# Output of a DFT surrogate for real and hypothetical materials

We ran ML-r2SCAN+rVV10 with HSE06 band edges on an As antisite on the In site in In7AlAs8 (P2_13) (remark: further charges may be stable) and found that its transition level above valence band (+1/0) is 0.64 eV.
When N vacancy in YAl7N8 (Cm) is calculated with ML-HSE (remark: further charges may be stable), the transition level above valence band (+1/0) is 3.77 eV.
We ran ML-HSE on Zn on Si's site in MgZnSi2O6 (Pbca) (remark: further charges may be stable) and found that its transition level above valence band (+1/0) is 0.75 eV.
We ran ML-HSE on Si on Ga's site in GaN (P63mc) (remark: further charges may be stable) and found that its transition level above valence band (+1/0) is 3.19 eV.
We ran ML-r2SCAN with HSE06 band edges on an As antisite on the La site in lanthanum arsenate (Cmcm) (remark: further charges may be stable) and found that its transition level above valence band (+1/0) is 1.43 eV.
We ran ML-HSE on Tb on Mg's site in CaMg2N2 (P-3m1) (remark: further charges may be stable; 4f levels left out) and found that its transition level above valence band (+1/0) is 3.19 eV.
When S vacancy in TiSnS3 (Pnma) is calculated with ML-r2SCAN+rVV10 with HSE06 band edges (remark: further charges may be stable), the transition level above valence band (+1/0) is 0.74 eV.
When an Ag interstitial in YAgSe2 (P2_1/c) is calculated with ML-HSE (remark: further charges may be stable), the transition level above valence band (+1/0) is 1.81 eV.
When Ga substituting for Ni in NiAl2S4 (P4_122) is calculated with ML-HSE (remark: further charges may be stable), the transition level above valence band (+1/0) is 2.22 eV.
When Br on Te's site in Ge4TeSe3 (R3m) is calculated with ML-HSE (remark: further charges may be stable), the transition level above valence band (+1/0) is 0.44 eV.
We ran ML-r2SCAN with HSE06 band edges on interstitial Li in V2O5 (Cc) (remark: further charges may be stable) and found that its transition level above valence band (+1/0) is 2.64 eV.
We ran ML-r2SCAN with HSE06 band edges on S substituting for N in LaMg2VN4 (Pmn2_1) (remark: further charges may be stable) and found that its transition level above valence band (+1/0) is 2.41 eV.
When Co on Mg's site in Mg2CdSe3 (Cc) is calculated with ML-r2SCAN+rVV10 with HSE06 band edges (remark: further charges may be stable), the transition level above valence band (+1/0) is 0.32 eV.
When interstitial H in Be2P2O7 (C2/m) is calculated with ML-HSE (remark: further charges may be stable), the transition level above valence band (+1/0) is 4.67 eV.
When H at an interstitial site in Hf2O2SeS (P2_1) is calculated with ML-DD-RSH-CAM (remark: further charges may be stable), the transition level above valence band (+1/0) is 2.57 eV.
We ran ML-DD-RSH-CAM on Co substituting for Mg in BaMgO2 (Cmcm) (remark: further charges may be stable) and found that its transition level above valence band (+1/0) is 2.97 eV.
We ran ML-r2SCAN with HSE06 band edges on Cr substituting for Si in Ti2Pt2SnSi (Pm) (remark: further charges may be stable) and found that its transition level above valence band (+1/0) is 0.22 eV.
When Ru on Dy's site in Dy2O3 (P-3m1) is calculated with ML-HSE (remark: further charges may be stable; 4f levels left out), the transition level above valence band (+1/0) is 1.78 eV.
We ran ML-r2SCAN with HSE06 band edges on F substituting for S in MnAlGeS3 (P2_1/m) (remark: further charges may be stable) and found that its transition level above valence band (+1/0) is 0.83 eV.
When Cl on O's site in Ag10Zr4O13 (P-1) is calculated with ML-DD-RSH-CAM (remark: further charges may be stable), the transition level above valence band (+1/0) is 2.46 eV.
We ran ML-HSE on Gd substituting for Ca in Ca2Bi2Se5 (P-3m1) (remark: further charges may be stable; 4f levels left out) and found that its transition level above valence band (+1/0) is 1.45 eV.
When Cr substituting for Sn in zirconium nickel tin (F-43m) is calculated with ML-HSE (remark: further charges may be stable), the transition level above valence band (+1/0) is 0.01 eV.
When an O vacancy defect in La4Zr3O12 (P1) is calculated with ML-r2SCAN with HSE06 band edges (remark: further charges may be stable), the transition level above valence band (+1/0) is 4.35 eV.
We ran ML-HSE on Te on As's site in LaAs2 (P21/c) (remark: further charges may be stable) and found that its transition level above valence band (+1/0) is 0.32 eV.
When Cr substituting for Zn in BeZn2P2 (P-1) is calculated with ML-HSE (remark: further charges may be stable), the transition level above valence band (+1/0) is 0.17 eV.
We ran ML-HSE on Li at an interstitial site in barium telluride (Fm-3m) (remark: further charges may be stable) and found that its transition level above valence band (+1/0) is 2.30 eV.
We ran ML-HSE on Ge substituting for Al in Al10TlCuPN13 (Cmce) (remark: further charges may be stable) and found that its transition level above valence band (+1/0) is 2.24 eV.
When La substituting for Sr in strontium oxide (P6_3mc) is calculated with ML-r²SCAN (remark: further charges may be stable), the transition level above valence band (+1/0) is 3.95 eV.
When O vacancy in ScAlO3 (Pnma) is calculated with ML-DD-RSH-CAM (remark: further charges may be stable), the transition level above valence band (+1/0) is 4.85 eV.
We ran ML-r2SCAN with HSE06 band edges on F substituting for S in CsGaS3 (P2_1/c) (remark: further charges may be stable) and found that its transition level above valence band (+1/0) is 1.40 eV.
When La substituting for Pt in Nb2Pt3S8 (Pbam) is calculated with ML-r2SCAN+rVV10 with HSE06 band edges (remark: further charges may be stable), the transition level above valence band (+1/0) is 0.97 eV.
We ran ML-r2SCAN with HSE06 band edges on Fe substituting for Mg in Mg2HgCdS4 (I-42m) (remark: further charges may be stable) and found that its transition level above valence band (+1/0) is 1.29 eV.